# Output of a DFT surrogate for materials that may not exist (not calculations)

ML-HSE06 + SOC gives In0.4375Ga0.5625As0.5P0.5/ZnSe on GaAs(001) (remark: this method failed a lab check) a valence band step from ZnSe to In0.4375Ga0.5625As0.5P0.5 of 0.8 eV. ML-HSE06 + SOC gives In0.1875Al0.375Ga0.4375As/GaSb on GaAs(110) (remark: this method failed a lab check) a valence band step from GaSb to In0.1875Al0.375Ga0.4375As of -1.3 eV. ML-HSE06 + SOC predicts that the interface of ZnSe1−xTex (x = 0.1875) with AlAs1−xPx (x = 0.3125), coherently strained to (001)-oriented GaSb (remark: this method failed a lab check) has a valence band step from AlAs0.6875P0.3125 to ZnSe0.8125Te0.1875 of -0.2 eV. ML-HSE06 + SOC predicts that the interface of AlAs1−xSbx (x = 0.125) with In0.6875Al0.3125As0.625P0.375, coherently strained to (001)-oriented InP (remark: this method failed a lab check) has a valence band step from In0.6875Al0.3125As0.625P0.375 to AlAs0.875Sb0.125 of 0.1 eV. ML-HSE06 + SOC predicts that the interface of AlP with In0.125Al0.3125Ga0.5625As0.5625Sb0.4375, coherently strained to (001)-oriented GaAs (remark: this method failed a lab check) has a valence band step from In0.125Al0.3125Ga0.5625As0.5625Sb0.4375 to AlP of -1.4 eV. ML-HSE06 + SOC gives AlN/In0.125Al0.5625Ga0.3125N on InN(0001) (remark: this method failed a lab check) a valence band step from In0.125Al0.5625Ga0.3125N to AlN of -0.2 eV. ML-HSE06 + SOC gives the interface of InAs1−xPx (x = 0.3125) with In0.3125Al0.6875As0.75P0.25, coherently strained to (110)-oriented GaSb (remark: this method failed a lab check) a valence band step from In0.3125Al0.6875As0.75P0.25 to InAs0.6875P0.3125 of 0.1 eV. ML-HSE06 + SOC predicts that the interface of ZnS1−xTex (x = 0.5) with Al0.6875Ga0.3125As0.9375P0.0625, coherently strained to (001)-oriented AlAs0.875P0.125 (remark: this method failed a lab check) has a valence band step from Al0.6875Ga0.3125As0.9375P0.0625 to ZnS0.5Te0.5 of 0.0 eV. ML-HSE06 + SOC predicts that the interface of AlxGa1−xP (x = 0.1875) with AlxGa1−xAs (x = 0.875), coherently strained to (001)-oriented GaAs (remark: this method failed a lab check) has a valence band step from Al0.875Ga0.125As to Al0.1875Ga0.8125P of 0.1 eV. ML-HSE06 + SOC predicts that the interface of In0.125Al0.25Ga0.625Sb with AlxGa1−xSb (x = 0.375), coherently strained to (001)-oriented InP (remark: this method failed a lab check) has a valence band step from Al0.375Ga0.625Sb to In0.125Al0.25Ga0.625Sb of 0.1 eV. ML-HSE06 + SOC predicts that In0.6875Al0.3125As/Al0.9375Ga0.0625As on InP(001) (remark: this method failed a lab check) has a valence band step from Al0.9375Ga0.0625As to In0.6875Al0.3125As of 0.2 eV. ML-HSE06 + SOC gives the interface of AlP with GaAs1−xPx (x = 0.375), coherently strained to (001)-oriented GaAs (remark: this method failed a lab check) a valence band step from GaAs0.625P0.375 to AlP of -0.8 eV. ML-HSE06 + SOC predicts that the interface of In0.125Al0.1875Ga0.6875Sb with AlAs, coherently strained to (110)-oriented InAs (remark: this method failed a lab check) has a valence band step from AlAs to In0.125Al0.1875Ga0.6875Sb of 0.9 eV. ML-HSE06 + SOC predicts that the interface of In0.3125Ga0.6875As0.3125Sb0.6875 with In0.4375Al0.125Ga0.4375P, coherently strained to (110)-oriented GaAs (remark: this method failed a lab check) has a valence band step from In0.4375Al0.125Ga0.4375P to In0.3125Ga0.6875As0.3125Sb0.6875 of 1.5 eV. ML-HSE06 + SOC gives the interface of AlP with Ge, coherently strained to (001)-oriented GaAs (remark: this method failed a lab check) a valence band step from Ge to AlP of -1.5 eV. ML-HSE06 + SOC predicts that the interface of GaAs with In0.25Al0.125Ga0.625As, coherently strained to (001)-oriented GaAs (remark: this method failed a lab check) has a valence band step from In0.25Al0.125Ga0.625As to GaAs of 0.0 eV.